Properties predicted by machine learning (not calculations):

[ML-r2SCAN] In4Pt2Sr5 (No. 55), neutral Sr monovacancy (VSr), Sr-rich limit: formation energy E_f = 1.9 eV
[ML-r2SCAN] IrSn on ZnO(0001): energy per unit interface area = 1.1 J/m2
[ML-r2SCAN+rVV10] B11H13ClN2O (No. 2): shear modulus μ = 5 GPa
[an ML model of a learned potential] amorphous Ga19Si9S61Te11: mass density = 3.0 g/cm3
[ML-r2SCAN+rVV10] Li2BeSn2S6 (R-3): ΔEf = -0.9 eV/atom
[ML-r2SCAN] MgY2La5 (No. 42), neutral La monovacancy (VLa), La-rich limit: formation energy E_f = 1.3 eV
[ML-r2SCAN] CaSc6Co2Ni5Pt6 (Cmmm): estimated band gap = 0.0 eV
[ML-r2SCAN with HSE06 band edges] TaPt3 on F-terminated diamond(111) (remark: this method failed a lab check): φBn = 0.8 eV